Surrogate-model predictions

Within estimated HSE06, the As-Pt pair (As_Ge–Pt_Ge) in diamond-cubic germanium is found to have a pairing energy ((As_Ge-Pt_Ge)⁰ formed from As_Ge⁺ + Pt_Ge⁻, energy cost of separating the pair) of 0.59 eV.